Surrogate-model predictions

Crystal  Method  Remark  Work of separation [J/m^2]
Pnma NiSi(011) on Pnma YCuS2(100)  ML-estimated r2SCAN+rVV10  this method failed a lab check: work of separation  1.04